{"formula": "NiFe", "sg": "Pm-3m", "xc": "ML-PBEsol", "room-temperature resistivity [micro-ohm cm]": 2.43}
{"formula": "Ag with Mg in solid solution (600 K)", "xc": "ML-r2SCAN", "intergranular segregation free energy [eV]": -0.14}
{"formula": "Ta₂O₅(100)/Nb(110) interface", "xc": "ML-r²SCAN+rVV10 with HSE06 band edges", "electron barrier height [eV]": 0.85}
{"formula": "Mn3Mg on amorphous ZrO2", "xc": "ML-r2SCAN", "remark": "a learned potential made the glass", "unrelaxed work of adhesion [J m-2]": 2.19}
{"formula": "junction between In₀.₅Ga₀.₅As and InAs₀.₇₅P₀.₂₅ (substrate: InP(001))", "xc": "ML-HSE06 with spin–orbit coupling", "remark": "this method failed a lab check", "VBM of the first layer relative to the second layer [eV]": -0.01}
{"formula": "AsHf₂YO₆", "sg": "R3", "xc": "ML-r²SCAN+U", "effective mass of holes [m0]": 3.3}
{"formula": "Nb14VRu", "sg": "Cmmm", "xc": "ML-r2SCAN", "plasma frequency [eV]": 5.57}
{"formula": "TcReTl₂S₄", "sg": "P1", "case": "(2-14) surface plane", "xc": "ML-r2SCAN", "CO adsorption energy (r2SCAN) [eV]": -0.83}
{"formula": "WNiZn₂O₆", "sg": "P2₁/c", "case": "(11-1) surface plane, from the bulk band edges", "xc": "ML-r²SCAN+U", "ionization energy [eV]": 7.07}
{"formula": "AlGaNa₂Se₄", "sg": "I-4", "xc": "ML-HSE06", "predicted bandgap energy [eV]": 3.31}
{"formula": "Zn₂Ag₃Ca₂", "sg": "C2/m", "xc": "ML-r2SCAN", "heat of formation [eV per atom]": -0.22}
{"formula": "SiIr₂O₅", "sg": "P2₁/c", "xc": "ML-r2SCAN", "heat of formation [eV per atom]": -1.45}
{"formula": "La0.5Y0.5ScO3/CaZr0.75Ti0.25O3 on PrScO3(001)", "xc": "an ML model of a dielectric-dependent hybrid with spin–orbit coupling", "remark": "this method failed a lab check", "CBM of the second layer relative to the first layer [eV]": -1.71}
{"formula": "NaCl(110)/Al₃Sc(111) interface", "xc": "ML-r²SCAN+rVV10 with HSE06 band edges", "electron barrier height [eV]": 2.40}
{"formula": "TaCrO₄", "sg": "I4/mcm", "xc": "ML-r²SCAN+U", "effective mass of electrons [m0]": 0.90}
{"formula": "Co₂Sb₅", "sg": "C2/c", "xc": "ML-r2SCAN", "modulus of elasticity in shear [GPa]": 56}